ML estimates for real and hypothetical materials (not calculations).

Ru3Zn2 (P63/m) by ML-r2SCAN meta-GGA → room-temperature resistivity 45.1 μΩ·cm
Y9Cu4Ge4P6Rh15 (No. 21) by ML-r2SCAN meta-GGA → room-temperature resistivity 49 μΩ·cm
Ta-Pt compound TaPt4 (No. 87) by ML-r2SCAN meta-GGA → room-temperature resistivity 37.3 μΩ·cm
SrFeB2Rh5 (No. 166) by ML-DFT (PBEsol) → room-temperature resistivity 35.5 μΩ·cm
Hf12V3PdS12 (hafnium vanadium palladium sulfide) (No. 99) by ML-r2SCAN meta-GGA → room-temperature resistivity 50 μΩ·cm
LaGaSb2 (lanthanum gallium antimonide) (No. 20) by ML-r2SCAN meta-GGA → room-temperature resistivity 46.0 μΩ·cm
Hf-Mo compound HfMo3 (No. 10) by ML-PBEsol+SOC → room-temperature resistivity 12.2 μΩ·cm
CsNa8Br (cesium sodium bromide) (No. 99) by ML-r2SCAN meta-GGA → room-temperature resistivity 11.5 μΩ·cm
Ni-Y-Al compound Ni3YAl4 (No. 123) by ML-r2SCAN meta-GGA → room-temperature resistivity 12.6 μΩ·cm
GaSi6N2 (No. 139) by ML-PBEsol+SOC → room-temperature resistivity 32.7 μΩ·cm
Ca-Mg compound CaMg (No. 115) by ML-r2SCAN meta-GGA → room-temperature resistivity 10.0 μΩ·cm
BaPdGe (barium palladium germanide) (No. 194) by ML-r2SCAN meta-GGA → room-temperature resistivity 42.1 μΩ·cm
Ba-Pd-Cu-Al compound Ba2PdCuAl6 (No. 166) by ML-r2SCAN meta-GGA → room-temperature resistivity 35.3 μΩ·cm
Hf3SiC4 (No. 88) by ML-r2SCAN meta-GGA → room-temperature resistivity 27.3 μΩ·cm
Ba-Cd-Ga compound BaCdGa (No. 198) by ML-r2SCAN meta-GGA → room-temperature resistivity 120 μΩ·cm
Mg3Ni2Ga (Fd-3m) by ML-r2SCAN meta-GGA → room-temperature resistivity 12.3 μΩ·cm
Be21Co4Cu14Si7Pt5 (No. 123) by ML-DFT (PBEsol) → room-temperature resistivity 11.7 μΩ·cm
Ti-Cu-Zn compound TiCu3Zn4 (No. 123) by ML-PBEsol+SOC → room-temperature resistivity 15.1 μΩ·cm
Sc6MnNi2Pd7Ru5 (No. 65) by ML-r2SCAN meta-GGA → room-temperature resistivity 22.8 μΩ·cm
ZrCo6As4 (zirconium cobalt arsenide) (No. 187) by ML-r2SCAN meta-GGA → room-temperature resistivity 80 μΩ·cm
Ru-Mn-Sn compound Ru2MnSn (No. 225) by ML-DFT (PBEsol) → room-temperature resistivity 40.4 μΩ·cm
La-Pb compound LaPb12 (No. 139) by ML-r2SCAN meta-GGA → room-temperature resistivity 82 μΩ·cm
Ca-Pd-Cu compound Ca2Pd2Cu (No. 71) by ML-r2SCAN meta-GGA → room-temperature resistivity 7.0 μΩ·cm
L21 Co2TaAl by ML-DFT (PBEsol) → room-temperature resistivity 28.5 μΩ·cm